BaPtGaAl2 (I4mm, No. 107) by ML-r2SCAN -> plasma frequency 4.7 eV
cubic aluminum (111) on a rhombohedral boron subphosphide (10-11) substrate by ML-r2SCAN+rVV10 with HSE06 band edges (remark: this method failed a lab check) -> electron barrier 1.4 eV
BFO (Pnma, No. 62), O vacancy diffusion, ion charge: -2, path: the easiest by ML-r2SCAN+U on a learned potential's paths -> migration barrier 0.7 eV
Mo2S5 (P3m1) by ML-HSE06 -> electronic permittivity 10